Estimated by a model fitted to DFT

compound  symmetry  case  theory  migration barrier [eV]
α-quartz SiO2  -  zirconium hopping between interstitial positions, q=0  surrogate r2SCAN  1.25
Ta  Im-3m  F migration by the interstitial mechanism, bcc  ML-predicted r2SCAN  0.73
zircon-type HfSiO4  -  diffusion of the I_O-V_O complex, q=-1  estimated r2SCAN  4.44
4H-SiC  -  diffusion of the Cr_Si-V_Si complex, q=+2  ML-estimated r2SCAN  5.56